Calculated results with some random noise added

Q: What does approximate HSE06 give for migration of interstitial As in LiTaO3 in R3c (rhombohedral, charge +3)?
A: The long-range migration barrier (in all three dimensions) is 3.51 eV.

Q: What does approximate r2SCAN give for diffusing Sn interstitials in charge state +2 in AlAs (zinc-blende)?
A: The rate-limiting migration barrier (in all three dimensions) is 0.85 eV.

Task: estimate the approximate r2SCAN result for the -5 state of Sc_Hf bound to a nearest-neighbour Hf vacancy in HfO2 in P21/c (monoclinic) (remark: The guest and the vacancy have formal charges of one sign, so they may repel, and be kept together only by the definition).
Answer: migration barrier (along [0 0 1]) 2.28 eV

Task: estimate the approximate r2SCAN result for Ru_i, q = +1 in orthorhombic Si2N2O (unpaired electrons: 3).
Answer: migration barrier (along [0 0 1]) 0.74 eV

Task: estimate the approximate r2SCAN result for Sb in interstitial configuration in the +5 charge state in GeO2 in P42/mnm (rutile).
Answer: migration enthalpy (along [0 1 0]) 2.46 eV

Task: estimate the approximate r2SCAN result for hafnium hopping via vacancies in GaN in P63mc (wurtzite, on Ga's site, paired with a vacancy of Ga, charge -2).
Answer: migration enthalpy (within the (0 0 1) plane) 2.13 eV

Task: estimate the approximate r2SCAN result for vacancy-assisted Hf on Ti sites (with V_Ti) in the -4 charge state in TiO2 (anatase) (remark: The r2SCAN search in 216 sites also met a path whose top is at only about 2.3 eV).
Answer: diffusion barrier (within the (1 0 -1) plane) 2.57 eV

Task: estimate the approximate r2SCAN result for As interstitial [+3] in HfSiO4 (zircon-type).
Answer: migration barrier (in all three dimensions) 1.04 eV

Task: estimate the approximate r2SCAN result for Cl_int, q = +1 in ZnSe (zinc-blende).
Answer: migration enthalpy (in all three dimensions) 0.28 eV

Task: estimate the approximate r2SCAN result for the interstitial F atom in the -1 charge state in ZrO2 (monoclinic) (remark: The lowest form's or the saddle's largest moves, in the smaller cell and then in HSE06, add up to over 0.8 Å, so HSE06's value is less sure).
Answer: rate-limiting migration barrier (within the (1 0 0) plane) 1.29 eV

Q: What does approximate r2SCAN give for the +1 state of the Mn interstitial in Cu2O (cuprite, unpaired electrons: 4) (remark: In r2SCAN a form with the displaced host atom further from the guest, or the host further rearranged, lies up to 0.3 eV below the lowest compact form)?
A: The migration enthalpy (in all three dimensions) is 0.79 eV.

Task: estimate the approximate r2SCAN result for C migration by the interstitial mechanism in Y3Al5O12 in Ia-3d (garnet, charge +4).
Answer: long-range migration barrier (in all three dimensions) 2.47 eV

Task: estimate the approximate r2SCAN result for As on interstitial sites with charge -1 in BN (hexagonal).
Answer: migration barrier (within the (0 0 1) plane) 0.03 eV

Task: estimate the approximate HSE06 result for C in interstitial configuration in the +2 charge state in zinc-blende InP.
Answer: diffusion barrier (in all three dimensions) 1 eV

Q: What does approximate r2SCAN give for interstitially diffusing Ta in charge state +1 in 3C-SiC (remark: r2SCAN's barrier changed by -0.30 eV from the smaller supercell to the larger, so it may not be converged in the cell's size; In r2SCAN, at the lowest form, the triplet lies only +0.33 eV from the closed shell before it relaxes, and it has a path only in the smaller cell)?
A: The migration energy (in all three dimensions) is 1.23 eV.

Q: What does approximate HSE06 give for mobile interstitial Ta carrying total charge +5 in YF3 in Pnma (orthorhombic) (remark: The lowest form's or the saddle's largest moves, in the smaller cell and then in HSE06, add up to over 0.8 Å, so HSE06's value is less sure)?
A: The activation energy for migration (along [0 1 0]) is 1.6 eV.

Task: estimate the approximate r2SCAN result for migration of interstitial Au in Ga2O3 in C2/m (β-phase, charge +1).
Answer: rate-limiting migration barrier (along [0 1 0]) 0.35 eV

Task: estimate the approximate r2SCAN result for Ta_Nb with a neighbouring V_Nb in Nb in Im-3m (bcc).
Answer: energy barrier for diffusion (excluding formation) (in all three dimensions) 0.92 eV

Q: What does approximate HSE06 give for vacancy-assisted Si on B sites (with V_B) in charge state -2 in BAs in F-43m (zinc-blende)?
A: The diffusion barrier (in all three dimensions) is 3.78 eV.

Q: What does approximate r2SCAN give for F interstitial in Ir (fcc)?
A: The energy barrier for diffusion (excluding formation) (in all three dimensions) is 1.6 eV.

Task: estimate the approximate r2SCAN result for Al-site Ca with an adjacent Al vacancy carrying total charge -4 in Al2O3 in R-3c (corundum) (remark: 2 of the search's elastic bands or relaxations gave no result, which could hide a lower path; The guest and the vacancy have formal charges of one sign, so they may repel, and be kept together only by the definition).
Answer: migration enthalpy (within the (0 0 1) plane) 2.63 eV

Q: What does approximate HSE06 give for Ag_i with charge +1 in GaAs in F-43m (zinc-blende)?
A: The activation energy for migration (in all three dimensions) is 0.64 eV.

Q: What does approximate HSE06 give for interstitial Mn diffusion in AlN in P63mc (wurtzite, charge +2, unpaired electrons: 5)?
A: The migration barrier (within the (0 0 1) plane) is 1.33 eV.

Q: What does approximate r2SCAN give for vacancy-assisted Al on Ga sites (with V_Ga) with charge -3 in GaSb in F-43m (zinc-blende)?
A: The long-range migration barrier (in all three dimensions) is 1.36 eV.

Q: What does approximate HSE06 give for migration of interstitial Sb in ZrSiO4 in I41/amd (zircon-type, charge +3)?
A: The energy barrier for diffusion (excluding formation) (along [0 0 1]) is 1.55 eV.

Task: estimate the approximate r2SCAN result for copper hopping via vacancies in ZnS in F-43m (zinc-blende, on Zn's site, paired with a vacancy of Zn, charge -3) (remark: The guest and the vacancy have formal charges of one sign, so they may repel, and be kept together only by the definition).
Answer: diffusion barrier (in all three dimensions) 1.02 eV

Task: estimate the approximate r2SCAN result for bromine migration by the interstitial mechanism in GaP in F-43m (zinc-blende, charge +1).
Answer: rate-limiting migration barrier (in all three dimensions) 1.4 eV

Task: estimate the approximate r2SCAN result for Be-site Cu with an adjacent Be vacancy, q = -2 in wurtzite BeO (unpaired electrons: 1).
Answer: diffusion barrier (within the (0 0 1) plane) 1.76 eV

Task: estimate the approximate r2SCAN result for H_i, q = +1 in C (diamond-cubic).
Answer: rate-limiting migration barrier (in all three dimensions) 0.7 eV

Q: What does approximate HSE06 give for In_Y–V_Y pair, q = -3 in Y2O3 in Ia-3 (bixbyite)?
A: The diffusion barrier (in all three dimensions) is 1.97 eV.

Task: estimate the approximate HSE06 result for Pd interstitial, q = 0 in YOF in R-3m (rhombohedral).
Answer: migration barrier (within the (0 0 1) plane) 1.46 eV

Task: estimate the approximate r2SCAN result for S_O bound to a nearest-neighbour O vacancy in the +2 charge state in SrTiO3 in I4/mcm (tetragonal).
Answer: kinetic barrier to long-range diffusion (in all three dimensions) 0.77 eV